Learned estimates of DFT results for materials that may not exist (not first-principles results):

Calculations on amorphous 77SiO2·23SrO with ML-HSE (remark: a learned potential made the glass) yield an estimated energy gap including band tails of 5.41 eV.

Calculations on a H_i center in Li2PdO2 [Immm] with ML-r2SCAN with HSE06 band edges (remark: further charges may be stable) yield an E(0/-1) - E_VBM of 2.51 eV.

With ML-r²SCAN, we obtain for ordered Na0.5Li0.5Np3O8 [P2_1/c] a bulk modulus K of 100 GPa.

Calculations on Cs7Rb7Se3S3O26 [P63/mmc] with ML-r2SCAN+U yield a shear modulus G of 12.0 GPa.

Calculations on C11H11F5O3S [P3m1] with ML-HSE yield an estimated bandgap energy of 5.39 eV.

With ML-r²SCAN, we obtain for Cs3LaNb2O8 [P-3m1] an electronic contribution to the dielectric constant from r2SCAN of 3.11.

With ML-r²SCAN, we obtain for Mg10Sc2Ta3Nb2Si [P4/mmm] a shear modulus G of 42.5 GPa.

Calculations on a F_i center in Rb2HfF6 [P-3m1] with ML-r2SCAN with HSE06 band edges (remark: further charges may be stable) yield an E(0/-1) - E_VBM of 2.96 eV.

With ML-r2SCAN+rVV10, we obtain for BaScAgTe3 [P2_1/m] a shear modulus G of 20.3 GPa.

Calculations on β-Al1.5Ga0.5O3/β-Al0.75In0.25GaO3 on β-Al0.75In0.25GaO3(010) with an ML model of a dielectric-dependent hybrid with spin–orbit coupling (remark: this method failed a lab check) yield a valence band lineup (β-Al1.5Ga0.5O3 measured from β-Al0.75In0.25GaO3) of -0.15 eV.

Calculations on Hg0.5625Mg0.4375S0.625Se0.375/Al0.3125Ga0.6875As0.5625Sb0.4375 on InP(001) with ML-HSE06 with spin–orbit coupling (remark: this method failed a lab check) yield a valence band lineup (Hg0.5625Mg0.4375S0.625Se0.375 measured from Al0.3125Ga0.6875As0.5625Sb0.4375) of -1.23 eV.

Calculations on Ba2La3YO8 [Ama2] with ML-r2SCAN+rVV10 yield an estimated bandgap energy of 3.45 eV.

Calculations on monolayer GeS on As(01-12) with ML-r2SCAN+rVV10 yield an unrelaxed W_sep of 0.40 J m-2.

Calculations on ML BiOBr supported on ZrTe2 with ML-r2SCAN+rVV10 with HSE06 band edges (remark: this method failed a lab check) yield an electron barrier height of 0.13 eV.

Calculations on BaLaAgS3 [P2_1/m] with ML-r2SCAN and r2SCAN+rVV10 yield an electronic dielectric constant of 5.65.

Calculations on amorphous Se78Mg22 oxide with ML-r²SCAN (remark: a learned potential made the glass) yield an estimated energy gap including band tails of 3.13 eV.

Calculations on ordered SiSe0.0625S1.9375 [C2] (temperature: 300) with ML-r²SCAN yield an isotropic average of the lattice thermal conductivity tensor at room temperature without isotopic disorder (phonon Boltzmann equation, r2SCAN meta-GGA) of 2.88 W m⁻¹ K⁻¹.

Calculations on a V_N[0] center in HfZr2AlN [Cmcm] (N-rich) with ML-r²SCAN yield an E_f of 4.70 eV.

With ML-HSE, we obtain for a (0 1 0)-oriented KVO3 surface [P2_12_12_1] (from the bulk band edges) a valence band maximum below the vacuum level of 8.25 eV.

Calculations on a (1 0 0)-oriented Sr6Hf5O16 surface [I4/mmm] (from the bulk band edges) with ML-r2SCAN+rVV10 yield a valence band maximum below the vacuum level of 4.80 eV.

With ML-r2SCAN+rVV10, we obtain for a-Ga36Si32N32 (density 2.358 g/cm³) (remark: a learned potential made the glass) an E-modulus of 141 GPa.

With ML-r²SCAN, we obtain for Zr3N [R-3c] a plasma energy of 2.76 eV.

With ML-r2SCAN+rVV10, we obtain for ML SnSe supported on Sn(101) an unrelaxed W_sep of 0.54 J m-2.

Calculations on a (2 0 1)-oriented Ra3Hf3SbBrF20 surface [Cmme] with ML-r²SCAN yield a valence band maximum below the vacuum level of 6.89 eV.